Surrogate-model predictions

[ML-predicted HSE06] α-Al2O3, 1NN complex of the H_i defect with Si occupying one O site (remark: shallow levels aren't counted): ε(0/-1) − E_V = 3.92 eV